Bi impurity in Ni at T = 650 K by ML-r²SCAN → GB segregation free energy -1.15 eV